Estimates from a network trained on simulations for possibly hypothetical materials (not first-principles results)

trigonal BaZrP2O8 (P-3) / ML-r2SCAN meta-GGA / highest polar LO phonon frequency 1202 cm-1
orthorhombic Rb2Sr2C3O9 (Cmcm) / ML-r2SCAN meta-GGA / highest polar LO phonon frequency 1613 cm-1
rhombohedral CdY2Se4 (R3) / ML-r2SCAN and r2SCAN+rVV10 / highest polar LO phonon frequency 244 cm-1
monoclinic Ni2BeS6O21 (Cc) / ML-r2SCAN meta-GGA / highest polar LO phonon frequency 1400 cm-1
triclinic KScF6 (P-1) / ML-r2SCAN and HSE06 / highest polar LO phonon frequency 688 cm-1
monoclinic C20H15BrO3S (P21) / ML-r2SCAN meta-GGA / highest polar LO phonon frequency 3262 cm-1
monoclinic ErSO3F (P21/c) / ML-r2SCAN meta-GGA / highest polar LO phonon frequency 1103 cm-1
LiPTeO5 (P-1) / ML-r2SCAN meta-GGA / highest polar LO phonon frequency 1172 cm-1
monoclinic NiK4TeO6 (Cm) / ML-r2SCAN+U and HSE06 / highest polar LO phonon frequency 674 cm-1
rhombohedral ordered NaTa0.25Nb0.75O3 (R3) / ML-r2SCAN meta-GGA / highest polar LO phonon frequency 892 cm-1
triclinic Tl2GeS3 (P-1) / ML-r2SCAN and r2SCAN+rVV10 / highest polar LO phonon frequency 436 cm-1
orthorhombic Sb4As4S11 (Immm) / ML-r2SCAN+rVV10 and r2SCAN / highest polar LO phonon frequency 369 cm-1
tetragonal ordered SrMgGe0.5Si0.5 (P4mm) / ML-r2SCAN meta-GGA / highest polar LO phonon frequency 295 cm-1
monoclinic Be5F12 (P21/c) / ML-r2SCAN+rVV10 and r2SCAN / highest polar LO phonon frequency 1136 cm-1
Al2SiO5 (Pnnm) / ML-r2SCAN meta-GGA / highest polar LO phonon frequency 1163 cm-1
hexagonal SnAg2CaTeSe3 (P63mc) / ML-r2SCAN and r2SCAN+rVV10 / highest polar LO phonon frequency 255 cm-1